# Output of a DFT surrogate for possibly hypothetical materials

1. melt-quenched amorphous Se-Te-Ge-Ag (15 at.% Te, 13 at.% Ge and 6 at.% Ag, balance Se): ML-r2SCAN with HSE06's shift (remark: a learned potential made the glass; this method failed a lab check) estimated Tauc gap 1.04 eV
2. melt-quenched amorphous Se-Ge-Te (34 at.% Ge and 9 at.% Te, balance Se): ML-r2SCAN with HSE06's shift (remark: a learned potential made the glass; this method failed a lab check) estimated Tauc gap 1.27 eV
3. melt-quenched amorphous hafnium lanthanum tungsten oxide (Hf₀.₃₈La₀.₃₁W₀.₃₁O₂.₁₅₅): ML-r2SCAN with HSE06's shift (remark: a learned potential made the glass; this method failed a lab check) estimated Tauc gap 4.37 eV
4. amorphous Hf55Se31Te14: ML-r2SCAN with HSE06's shift (remark: a learned potential made the glass; this method failed a lab check) estimated Tauc gap 2.39 eV
5. amorphous Ti84Pb16 oxide: ML-r2SCAN with HSE06's shift (remark: a learned potential made the glass; this method failed a lab check) estimated Tauc gap 3.76 eV
6. melt-quenched amorphous aluminum strontium oxide (Al₀.₈Sr₀.₂O₁.₄): ML-r2SCAN with HSE06's shift (remark: a learned potential made the glass; this method failed a lab check) estimated Tauc gap 5.40 eV
7. melt-quenched amorphous zirconium aluminum niobium yttrium oxide (Zr₀.₃₉Al₀.₃₃Nb₀.₂Y₀.₀₈O₁.₈₉₅): ML-r2SCAN with HSE06's shift (remark: a learned potential made the glass; this method failed a lab check) estimated Tauc gap 4.52 eV
8. melt-quenched amorphous SiBBaON (35.6 at.% Si, 2.9 at.% B, 3.4 at.% Ba, 16.3 at.% O and 41.8 at.% N): ML-r2SCAN with HSE06's shift (remark: a learned potential made the glass; this method failed a lab check) estimated Tauc gap 4.58 eV
9. melt-quenched amorphous tantalum titanium germanium oxide (Ta₀.₅₂Ti₀.₃₆Ge₀.₁₂O₂.₂₆): ML-r2SCAN with HSE06's shift (remark: a learned potential made the glass; this method failed a lab check) estimated Tauc gap 4.35 eV
10. melt-quenched amorphous S-Si-Ge (28 at.% Si and 17 at.% Ge, balance S): ML-r2SCAN with HSE06's shift (remark: a learned potential made the glass; this method failed a lab check) estimated Tauc gap 1.92 eV
11. melt-quenched amorphous aluminum titanium oxide (Al₀.₇₉Ti₀.₂₁O₁.₆₀₅): ML-r2SCAN with HSE06's shift (remark: a learned potential made the glass; this method failed a lab check) estimated Tauc gap 4.35 eV
12. 90.7SrO·9.3Bi2O3 glass: ML-r2SCAN with HSE06's shift (remark: a learned potential made the glass; this method failed a lab check) estimated Tauc gap 3.08 eV
13. melt-quenched amorphous aluminum silicon strontium oxide (Al₀.₅₃Si₀.₂₄Sr₀.₂₃O₁.₅₀₅): ML-r2SCAN with HSE06's shift (remark: a learned potential made the glass; this method failed a lab check) estimated Tauc gap 5.83 eV
14. melt-quenched amorphous aluminum yttrium tellurium oxide (Al₀.₆₃Y₀.₂₈Te₀.₀₉O₁.₅₄₅): ML-r2SCAN with HSE06's shift (remark: a learned potential made the glass; this method failed a lab check) estimated Tauc gap 4.75 eV
15. melt-quenched amorphous SiTiON (33.4 at.% Si, 6.8 at.% Ti, 18.5 at.% O and 41.3 at.% N): ML-r2SCAN with HSE06's shift (remark: a learned potential made the glass; this method failed a lab check) estimated Tauc gap 3.40 eV
16. amorphous As37Ge35S28: ML-r2SCAN with HSE06's shift (remark: a learned potential made the glass; this method failed a lab check) estimated Tauc gap 0.85 eV
17. melt-quenched amorphous niobium titanium silicon oxide (Nb₀.₄₄Ti₀.₄₂Si₀.₁₄O₂.₂₂): ML-r2SCAN with HSE06's shift (remark: a learned potential made the glass; this method failed a lab check) estimated Tauc gap 4.16 eV
18. amorphous B32Si26W22La20 oxynitride with 27% N: ML-r2SCAN with HSE06's shift (remark: a learned potential made the glass; this method failed a lab check) estimated Tauc gap 3.88 eV
19. melt-quenched amorphous Te-Sb-P-S (8 at.% Sb, 7 at.% P and 4 at.% S, balance Te): ML-r2SCAN with HSE06's shift (remark: a learned potential made the glass; this method failed a lab check) estimated Tauc gap 0.49 eV
20. melt-quenched amorphous hafnium strontium oxide (Hf₀.₆₅Sr₀.₃₅O₁.₆₅): ML-r2SCAN with HSE06's shift (remark: a learned potential made the glass; this method failed a lab check) estimated Tauc gap 5.48 eV
21. amorphous Al42Se42Te16: ML-r2SCAN with HSE06's shift (remark: a learned potential made the glass; this method failed a lab check) estimated Tauc gap 2.06 eV
22. melt-quenched amorphous aluminum germanium oxide (Al₀.₅₁Ge₀.₄₉O₁.₇₄₅): ML-r2SCAN with HSE06's shift (remark: a learned potential made the glass; this method failed a lab check) estimated Tauc gap 4.54 eV
23. melt-quenched amorphous aluminum hafnium zirconium oxide (Al₀.₆₄Hf₀.₂Zr₀.₁₆O₁.₆₈): ML-r2SCAN with HSE06's shift (remark: a learned potential made the glass; this method failed a lab check) estimated Tauc gap 5.59 eV
24. melt-quenched amorphous silicon titanium lanthanum oxide (Si₀.₈₂Ti₀.₁La₀.₀₈O₁.₉₆): ML-r2SCAN with HSE06's shift (remark: a learned potential made the glass; this method failed a lab check) estimated Tauc gap 4.93 eV